Estimates, from a fitted model

# ML-estimated enthalpy of formation [eV per atom]; ML-estimated hardness [gigapascals]; ML-estimated Debye temperature [K]; ML-estimated polycrystalline bulk modulus [gigapascals]; ML-estimated atomic volume [Å³/atom]
Co1.2Ba1.8VO4.8: -2.57 6.8 362 103 14.2
Hg3IrO5: -0.66 3.1 183 74 15.1
MoSeO5: -1.46 3.3 301 34.5 14.1
CdIBr: -0.88 0.44 132 18.6 32
Zn(HSe)2: -0.38 1.2 198 19.5 19.8
CuBiS2Cl [Pnma, no. 62]: -0.54 1.4 216 48.9 22
SbP: -0.04 2.4 253 42.0 24
GeGa2Te4: -0.38 2.1 184 26.7 30